- Y<sub>7</sub>Al<sub>3</sub>Ge<sub>6</sub>Mo<sub>4</sub>C<sub>6</sub> (P4/mmm, No. 123): ML-r²SCAN predicted band gap E<sub>g</sub> 0.00 eV
- Ba-Hf-Al compound Ba<sub>7</sub>Hf<sub>7</sub>Al<sub>2</sub> (Fm-3m, No. 225): ML-r²SCAN predicted band gap E<sub>g</sub> 0.00 eV
- sodium strontium aluminum fluoride (NaSrAlF<sub>6</sub>) (Pna2<sub>1</sub>, No. 33): ML-r²SCAN predicted band gap E<sub>g</sub> 7.71 eV
- cerium tin germanide (CeSnGe) (P6<sub>3</sub>/mmc, No. 194): ML-r²SCAN predicted band gap E<sub>g</sub> 0.00 eV